Values estimated by a neural network for real and hypothetical materials (not calculations):

We ran ML-DFT (r2SCAN) on crystalline TiAlN2 deposited on ZrO2 (remark: a learned potential made the glass; this method failed a lab check) and found that its effective work function is 3.52 eV.

When largely disordered Zr3Ni on amorphous HfO2 is calculated with ML-DFT (r2SCAN) (remark: a learned potential made the glass; this method failed a lab check), the effective work function is 3.56 eV.